compound & symmetry & functional & spacing between the uppermost valence band and the next one of like spin [eV] \\
\hline
VCsP$_2$Se$_6$ & P1 & ML-r2SCAN+rVV10 & 0.10 \\